Estimated by a model fitted to DFT

Within ML-r²SCAN+rVV10, a Mg(10-11) [P6_3/mmc]/Ca2SnO4(010) [Pbam] stack (remark: this method failed a lab check: work of separation) is found to have a work of interfacial separation of 3.1 J/m².
P-3m1 Ta2C(0001) on P6/mmm La10Si8O3(10-10) was studied in ML-r²SCAN+rVV10, where its work of interfacial separation equals 3 J/m².
a Sr2Nb5O9(001) [P4/mmm]/PtAl(110) [P2_13] stack was studied in ML-r²SCAN+rVV10, where its work of interfacial separation equals 2 J/m².
Within ML-r²SCAN+rVV10, I41md NbP(101) on Pa-3 CuS2(110) is found to have a work of interfacial separation of 3.2 J/m².
Within ML-r²SCAN+rVV10, Pnma IrSi(011) on Cmcm Pd3S(001) is found to have a work of interfacial separation of 2.7 J/m².
Within ML-r²SCAN+rVV10, a Pt(110) [Fm-3m]/La2O2S(0001) [P-3m1] stack (remark: this method failed a lab check: work of separation) is found to have a work of interfacial separation of 1.6 J/m².
Within ML-r²SCAN+rVV10, an IrAs3(110) [Im-3]/ErNiSb(110) [F-43m] stack is found to have a work of interfacial separation of 2.3 J/m².
a SrHfO3(001) [Pnma]/SrZrO3(001) [Pnma] stack was studied in ML-r²SCAN+rVV10, where its work of interfacial separation equals 3.4 J/m².
Within ML-r²SCAN+rVV10, a Re(10-10) [P6_3/mmc]/TiB(210) [Pnma] stack is found to have a work of interfacial separation of 5.7 J/m².
Within ML-r²SCAN+rVV10, a Bi2In4S9(100) [P2_1/m]/LiCl(100) [Fm-3m] stack is found to have a work of interfacial separation of 0.2 J/m².
an Os(0001) [P6_3/mmc]/Pt(100) [Fm-3m] stack was studied in ML-r²SCAN+rVV10, where its work of interfacial separation equals 5.2 J/m².
Within ML-r²SCAN+rVV10, a NiSi2(110) [Fm-3m]/SrH2(100) [Pnma] stack (remark: this method failed a lab check: work of separation) is found to have a work of interfacial separation of 1.1 J/m².
Within ML-r²SCAN+rVV10, a Ni2Si(101) [Pnma]/Ge2As2Te5(0001) [P-3m1] stack (remark: this method failed a lab check: work of separation) is found to have a work of interfacial separation of 1.3 J/m².
a BaS(100) [Fm-3m]/Li2Te(110) [Fm-3m] stack was studied in ML-r²SCAN+rVV10, where its work of interfacial separation equals 0.6 J/m².
a PdTe(10-10) [P6_3/mmc]/InGaAs2(100) [P-4m2] [zincblende (110)] stack was studied in ML-r²SCAN+rVV10 (remark: this method failed a lab check: work of separation), where its work of interfacial separation equals 1 J/m².
an Al(110) [Fm-3m]/Au(111) [Fm-3m] stack was studied in ML-r²SCAN+rVV10, where its work of interfacial separation equals 2.5 J/m².